Machine-learning estimates, not calculations

With estimated HSE06, we obtain for a complex of P replacing a Hf atom and Ta in place of one Hf atom in monoclinic HfO2 (remark: shallow levels aren't counted) a thermodynamic -3/-4 level above the valence band of 5.6 eV.